According to ML-r²SCAN+rVV10 with HSE06 band edges, monolayer zirconium trisulfide in contact with iridium(111) (remark: this method failed a lab check) has an n-type Schottky barrier height of 0.26 eV. At the ML-r²SCAN+rVV10 with HSE06 band edges level, monolayer MoSSe (S side down) in contact with aluminum(100) (remark: this method failed a lab check) shows an n-type Schottky barrier height of 0.39 eV. According to ML-r²SCAN+rVV10 with HSE06 band edges, monolayer tungsten diselenide in contact with vanadium ditelluride (remark: this method failed a lab check) has an n-type Schottky barrier height of 1.30 eV. At the ML-r²SCAN+rVV10 with HSE06 band edges level, monolayer bismuth selenide in contact with arsenic(0001) (remark: this method failed a lab check) shows an n-type Schottky barrier height of -0.67 eV.